Re: ML-estimated thermal conductivity of Zr₄GaMo₇ intermetallic
It's 17.4 W/(m K).